Predictions of a model fitted to DFT for possibly hypothetical materials (not first-principles results)

compound  symmetry  case  theory  remark  result
Ag3In deposited on silicon(111)  -  -  ML-r²SCAN  -  interface energy 0.71 J/m²
amorphous Zn29.3Te13.8O56.9  -  -  ML-r2SCAN+rVV10  a learned potential made the glass  Young's modulus 64 GPa
W  Im-3m  dilute Li solute  ML-r²SCAN  -  heat of solution from its element 1.44 eV
trigonal SrPtIrO6  P312, trigonal  -  ML-HSE06  -  electronic permittivity 6.80
tetragonal Ba2HfS4(001) with a marcasite-type copper diselenide (010) overlayer  -  -  ML-r2SCAN+rVV10 with HSE06 band edges  this method failed a lab check  electron barrier 0.82 eV
cubic lanthanum dihydride (110) on a half-Heusler TaRuSb(110) substrate  -  -  ML-r2SCAN+rVV10  this method failed a lab check  work of separation 2.08 J/m²
triclinic Bi4Cu4W7O29(SeO3)  P1, triclinic  (001) surface plane  ML-r²SCAN  -  surface energy 0.39 J/m2
monoclinic Cu2GeS3  Cc, monoclinic  Ag in an interstitial position, in the growth limit that most favours this defect  ML-r2SCAN with HSE06 band edges  further charges may be stable  formation energy with Fermi level in mid gap 1.89 eV
rhombohedral Y2H4Se  R-3m, rhombohedral  -  ML-HSE06  -  estimated band gap 1.86 eV
monoclinic Ti9O2N8 (20-3) surface  C2/m, monoclinic  -  ML-r²SCAN  -  surface energy 1.37 J/m2
platinum(111)/monolayer hafnium diselenide junction  -  -  ML-r2SCAN+rVV10 with HSE06 band edges  this method failed a lab check  electron barrier 0.49 eV
Cmcm HfGe2(010) on C2/c Ta2O5(100)  -  -  ML-r2SCAN+rVV10 with HSE06 band edges  this method failed a lab check  electron barrier 0.47 eV
Be5Zr2Ti3O15  Pmm2  neutral O vacancy, O-rich  ML-r²SCAN  -  formation energy 5.43 eV
rhombohedral Be2GeO4  R-3m, rhombohedral  -  ML-r²SCAN  -  electron effective mass 0.47 m_e
Na2PdICl3  Amm2  -  ML-HSE06  -  estimated band gap 1.89 eV
strontium hafnate/potassium tantalate heterojunction, (001) orientation, at the in-plane lattice constant of KNbO3  -  -  an ML model of a dielectric-dependent hybrid + SOC  this method failed a lab check  hole barrier from the first layer into the second -0.19 eV